Surrogate-model predictions

According to ML-HSE06, an extra, interstitial K atom beside a Cl atom occupying a S site in bulk 2H-WS2 has a fixed-charge binding energy for Cl_S(+1) + K_i(+1) → Cl_S–K_i(+2) of -0.42 eV. According to ML-HSE06, the Al_Si-N_i pair in 4H-SiC has a binding energy of the pair in charge state 0 of 1.03 eV.